Calculated results with some random noise added

approximate HSE06 hybrid DFT gives C on O's site next to Cl on O's site in alpha-Al2O3 [R-3c] (remark: the host may rearrange around C_O–Cl_O(+3)) a pair binding energy (positive = bound) for C_O^•• + Cl_O^• -> (C_O-Cl_O)^••• of -0.01 eV. approximate HSE06 hybrid DFT gives the Sc_Ga–Li_Ga center in hexagonal GaN a pair binding energy (positive = bound) for Li_Ga′′ + Sc_Ga^× -> (Li_Ga-Sc_Ga)′′ of -0.07 eV. approximate HSE06 hybrid DFT gives Li on Al's site next to Y on Al's site in wurtzite AlN [P63mc] a pair binding energy (positive = bound) for Li_Al′ + Y_Al^× -> (Li_Al-Y_Al)′ of 0 eV. approximate HSE06 hybrid DFT predicts that the Ta_Hf–N_O center in monoclinic HfO2 [P21/c, monoclinic] has a pair binding energy (positive = bound) for N_O′ + Ta_Hf^× -> (N_O-Ta_Hf)′ of 0.46 eV. approximate HSE06 hybrid DFT predicts that the Li_Zn–Al_Ga center in ZnGaInO4 [P2/m, monoclinic] (an ordered alloy) has a pair binding energy (positive = bound) for neutral defects of -0.01 eV. approximate HSE06 hybrid DFT predicts that the Zn_Si–Se_Si center in diamond cubic Si has a pair binding energy (positive = bound) for Fermi level at the valence band maximum of 1.48 eV. approximate HSE06 hybrid DFT gives a vacancy of O next to interstitial H in anatase TiO2 [I41/amd] a pair binding energy (positive = bound) for V_O^•• + H_i^• -> (V_O-H_i)^••• of -0.53 eV. approximate HSE06 hybrid DFT predicts that the N_O–Ag_Zn center in zincite (ZnO) has a pair binding energy (positive = bound) for neutral defects of 1.21 eV. approximate HSE06 hybrid DFT predicts that the Hf_Ga–Be_Ga center in β-Ga2O3 has a pair binding energy (positive = bound) for Be_Ga′ + Hf_Ga^• -> (Be_Ga-Hf_Ga)^× of 0.81 eV. approximate HSE06 hybrid DFT gives Mg on C's site next to Si on C's site in C [Fd-3m] a pair binding energy (positive = bound) for Fermi level at the valence band maximum of 1.05 eV. approximate HSE06 hybrid DFT predicts that the H_i–H_i center in alpha-quartz SiO2 [P3221, trigonal] (remark: the host may rearrange around H_i–H_i(-2)) has a pair binding energy (positive = bound) for Fermi level at the conduction band minimum of -0.9 eV. approximate HSE06 hybrid DFT gives the H_i–P_Se center in 2H-WSe2 [P63/mmc, hexagonal] a pair binding energy (positive = bound) for Fermi level at the conduction band minimum of 1.12 eV.